Within ML-r²SCAN, Sr7Mg2Sc8Au17 (P4/mmm) is found to have a volume-normalised absorption cross-section of a small spherical particle in water over 400–700 nm of 31.7 μm²/μm³.
CaDyZn4Co6Ni24 (I-42m) was studied in ML-r²SCAN, where its volume-normalised absorption cross-section of a small spherical particle in water over 400–700 nm equals 15.4 μm²/μm³.
Within ML-r²SCAN, NiPd3N (Pm-3m) is found to have a volume-normalised absorption cross-section of a small spherical particle in water over 400–700 nm of 19.6 μm²/μm³.
Within ML-r²SCAN, VRh3Al2 (#194) is found to have a volume-normalised absorption cross-section of a small spherical particle in water over 400–700 nm of 11.6 μm²/μm³.
Within ML-r²SCAN, La2CuSn2 (#12) is found to have a volume-normalised absorption cross-section of a small spherical particle in water over 400–700 nm of 14.5 μm²/μm³.
RaSn2 (#164) was studied in ML-r²SCAN, where its volume-normalised absorption cross-section of a small spherical particle in water over 400–700 nm equals 9.7 μm²/μm³.
CaCuZnGe2 (#119) was studied in ML-r²SCAN, where its volume-normalised absorption cross-section of a small spherical particle in water over 400–700 nm equals 12.4 μm²/μm³.
Within ML-r²SCAN, RbZn3F9 (P6/mmm) is found to have a volume-normalised absorption cross-section of a small spherical particle in water over 400–700 nm of 17.5 μm²/μm³.
Within ML-r²SCAN, HfFeCu (#63) is found to have a volume-normalised absorption cross-section of a small spherical particle in water over 400–700 nm of 14.0 μm²/μm³.
Within ML-r²SCAN, TaV6Mo2 (#12) is found to have a volume-normalised absorption cross-section of a small spherical particle in water over 400–700 nm of 10.6 μm²/μm³.
Mg9Mn2CoIr6 (#216) was studied in ML-r²SCAN, where its volume-normalised absorption cross-section of a small spherical particle in water over 400–700 nm equals 15.5 μm²/μm³.
Within ML-r²SCAN, Sc4PbB3 (#160) is found to have a volume-normalised absorption cross-section of a small spherical particle in water over 400–700 nm of 18.8 μm²/μm³.
Within ML-r²SCAN, Nd2TaPt2 (#71) is found to have a volume-normalised absorption cross-section of a small spherical particle in water over 400–700 nm of 17.5 μm²/μm³.
Within ML-r²SCAN, Sc4Ta2C5 (P2/m) is found to have a volume-normalised absorption cross-section of a small spherical particle in water over 400–700 nm of 14.4 μm²/μm³.
Y2NiTe (#63) was studied in ML-r2SCAN+rVV10, where its volume-normalised absorption cross-section of a small spherical particle in water over 400–700 nm equals 18.2 μm²/μm³.
Au6InZn (#25) was studied in ML-r²SCAN, where its volume-normalised absorption cross-section of a small spherical particle in water over 400–700 nm equals 25.0 μm²/μm³.
Within ML-r²SCAN, Hf3ZrSc10Ga8Cu2Rh2 (#5) is found to have a volume-normalised absorption cross-section of a small spherical particle in water over 400–700 nm of 15.3 μm²/μm³.
PdTe3 (#123) was studied in ML-r²SCAN, where its volume-normalised absorption cross-section of a small spherical particle in water over 400–700 nm equals 13.6 μm²/μm³.
Within ML-r²SCAN, Mg3ScGa6PAu7 (#4) is found to have a volume-normalised absorption cross-section of a small spherical particle in water over 400–700 nm of 13.8 μm²/μm³.
Within ML-r²SCAN, CaTi2NbIn2 (#123) is found to have a volume-normalised absorption cross-section of a small spherical particle in water over 400–700 nm of 15.6 μm²/μm³.
Within ML-r²SCAN, BaCa5Ni6Mo3Pd3 (#139) is found to have a volume-normalised absorption cross-section of a small spherical particle in water over 400–700 nm of 16.3 μm²/μm³.
CrMnPt2 (#123) was studied in ML-r²SCAN, where its volume-normalised absorption cross-section of a small spherical particle in water over 400–700 nm equals 8.86 μm²/μm³.
Pt2TiZn (#65) was studied in ML-r²SCAN, where its volume-normalised absorption cross-section of a small spherical particle in water over 400–700 nm equals 12.9 μm²/μm³.
Sc6SnAs2Sb3 (C2/m) was studied in ML-r2SCAN+rVV10, where its volume-normalised absorption cross-section of a small spherical particle in water over 400–700 nm equals 13.7 μm²/μm³.